Machine-learning estimates, not calculations

Formula & Functional & Remark & Result \\
\hline
hexagonal MgB$_2$(10-11) grown on orthorhombic Ta$_5$B$_6$(010) & estimated r²SCAN+rVV10 & - & separation work 4.17 J/m2 \\
monazite-structured LaPO$_4$(001)–Sb(0001) interface & estimated r²SCAN+rVV10 & this method failed a lab check: a work of adhesion's change between two substrates & ideal work of separation (W$_{sep}$) 0.32 J/m2 \\
Pt(001) on YOF(0001) (rhombohedral oxyfluoride structure) & estimated r²SCAN+rVV10 & this method failed a lab check: a work of adhesion's change between two substrates & ideal work of separation (W$_{sep}$) 0.5 J/m2 \\
P4/mmm CoPt(001) on Fm-3m NaI(110) & estimated r²SCAN+rVV10 & this method failed a lab check: work of separation & separation work 0.91 J/m2 \\
Fm-3m Pd(111) on F-43m ZnTe(111)A & estimated r²SCAN+rVV10 & this method failed a lab check: work of separation & separation work 1.78 J/m2 \\
rhombohedral MoB2-structured MoB$_2$(10−14)–Pb(001) interface & estimated r²SCAN+rVV10 & this method has passed no lab check, and failed one on pairs that react & ideal work of separation (W$_{sep}$) 1.62 J/m2 \\
tetragonal Ta$_2$Si(211) grown on cubic CdTe(110) & estimated r²SCAN+rVV10 & this method failed a lab check: work of separation & separation work 1.43 J/m2 \\
cubic ZrN(100) grown on cubic YPt$_3$(100) & estimated r²SCAN+rVV10 & - & separation work 3.42 J/m2 \\
tetragonal FePt(001) grown on cubic LaRh$_2$(111) & estimated r²SCAN+rVV10 & - & separation work 3.05 J/m2 \\
orthorhombic Ru$_5$Si$_3$(010) grown on orthorhombic Bi$_2$SiO$_5$(110) & estimated r²SCAN+rVV10 & this method failed a lab check: work of separation & separation work 2.29 J/m2 \\
Pm-3m ScPt(110) on P6/mmm YSi2(10-11) & estimated r²SCAN+rVV10 & - & separation work 2.14 J/m2 \\
γ-KNO$_3$(11-20) grown on monoclinic Cu$_2$SiS$_3$(010) & estimated r²SCAN+rVV10 & - & separation work 0.48 J/m2 \\
Fm-3m YH2(111) on Pm-3m LiTl(111) & estimated r²SCAN+rVV10 & - & separation work 1.09 J/m2 \\
tetragonal TaP(001) grown on rhombohedral BaGeF$_6$(10-10) & estimated r²SCAN+rVV10 & this method failed a lab check: work of separation & separation work 1.14 J/m2 \\
cubic V$_3$Si(110) grown on Cu3Au-type VIr$_3$(110) & estimated r²SCAN+rVV10 & - & separation work 7.02 J/m2 \\
cubic RuAl(111) grown on tetragonal SrHBr(001) & estimated r²SCAN+rVV10 & this method failed a lab check: work of separation & separation work 0.69 J/m2 \\